Machine-learning estimates, not calculations

Crystal & Theory & Remark & Work of separation [J/m^2] \\
\hline
P63/mmc ZrNi3(10-10) on I4/m Nb5Se4(100) & estimated r²SCAN+rVV10 & - & 1.6 \\
Cu(111) on W-ended W2B(001) (CuAl2 structure) & estimated r²SCAN+rVV10 & this method has passed no lab check, and failed one on pairs that react & 4.4 \\
hexagonal WN(0001)/orthorhombic AlGaN2(100) [wurtzite (11-20)] stack & estimated r²SCAN+rVV10 & this method failed a lab check: work of separation & 4.4 \\
cubic YZn(110)/tetragonal W5Si3(110) stack & estimated r²SCAN+rVV10 & - & 3.4 \\
R-3m RbDyO2(10-14) on P63mc CdSe(11-20) & estimated r²SCAN+rVV10 & - & 0.6 \\
1T-PdTe2(0001)/hexagonal TaSi2(0001) stack & estimated r²SCAN+rVV10 & - & 1.5 \\
cubic ScSe(100)/monoclinic CuAl(001) stack & estimated r²SCAN+rVV10 & - & 1.6 \\
Ca(001) deposited on S-ended Ti2SC(0001) & estimated r²SCAN+rVV10 & this method has passed no lab check, and failed one on pairs that react & 2.7 \\
cubic HoTl(110)/tetragonal Cr5B3(101) stack & estimated r²SCAN+rVV10 & - & 3.6 \\
C15 YPt2(110)/cubic CsH(110) stack & estimated r²SCAN+rVV10 & this method failed a lab check: work of separation & 1.5 \\
K(110) deposited on SrO(110) & estimated r²SCAN+rVV10 & this method failed a lab check: a work of adhesion's change between two substrates & 0.8 \\
cubic Mo3Ga(100)/tetragonal Mo5Si3(100) stack & estimated r²SCAN+rVV10 & - & 4.7 \\
P6422 TaSi2(10-11) on Im-3m Mo(100) & estimated r²SCAN+rVV10 & - & 4.9 \\
rhombohedral RbYS2(10-14)/orthorhombic CsO(011) stack & estimated r²SCAN+rVV10 & - & 0.2 \\
cubic Lu2Ti2O7(110)/tetragonal BaTe2(112) stack & estimated r²SCAN+rVV10 & - & 0.7 \\
fcc Ni(111)/D022 NbGa3(101) stack & estimated r²SCAN+rVV10 & - & 3.6 \\